Hg2SiSe4 [I-4], (112) surface by ML-DFT (r2SCAN) → surface energy 0.35 J/m²
τ-Zr(HPO4)2 by ML-DFT (r2SCAN) → CBM effective mass 3.8 m_0
Rh2O3 [Pbcn], interstitial H, in the growth that favours it most by ML-r²SCAN with HSE06 band edges (remark: further charges may be stable) → energy of defect formation with the Fermi level at the gap centre 1.77 eV
GeS monolayer contacted by CoSi2(111) by ML-r²SCAN+rVV10 with HSE06 band edges (remark: this method failed a lab check) → electron Schottky barrier 1.29 eV
Sr12Tm3As2S12 [I4/mmm] by ML-DFT (r2SCAN) → room-temperature resistivity 33.3 μΩ-cm
Al3Sc(111) on La-ended La2SiO5(010) (X1 oxyorthosilicate structure) by ML-r²SCAN+rVV10 with HSE06 band edges → electron Schottky barrier 1.82 eV
NdSiLaO5 [P21/c] by ML-hybrid DFT (HSE06) → ε_inf 3.47
NaAg3CO4 [P-43m] by ML-DFT (r2SCAN) → valence-band hole effective mass 1.36 m_0
KRb2Hf2AgCl12 [P-31c] by ML-hybrid DFT (HSE06) → predicted bandgap energy 4.73 eV
a-(In2O3)0.681(ZnO)0.177(Ga2O3)0.088(SnO2)0.053 by ML-r²SCAN+rVV10 (remark: a learned potential made the glass) → gravimetric density 6.66 g/cm³
Sr5Zn5Sn2 [C2/m] by ML-DFT (r2SCAN) → E_form -0.37 eV/atom
bilayer VMoS3 by ML-r²SCAN+rVV10 (remark: this method failed a lab check) → energy per unit area required to separate the layers 0.371 J/m²
BaTi0.5Sn0.5O3/KTaO3 heterojunction, pseudomorphic on LaGaO3(001) by an ML model of a dielectric-dependent hybrid + spin-orbit coupling (remark: this method failed a lab check) → valence band discontinuity ΔE_v (positive if higher in BaSn0.5Ti0.5O3) 0.03 eV
LiSr2ReN4 [P2_1/m] by ML-hybrid DFT (HSE06) → predicted bandgap energy 2.90 eV
NiBe7Sn8As16 [I-4], (100) surface plane by ML-DFT (r2SCAN) → surface energy 0.83 J/m²
a-As14Se86 by ML-hybrid DFT (HSE06) (remark: a learned potential made the glass) → predicted gap without tail states 2.17 eV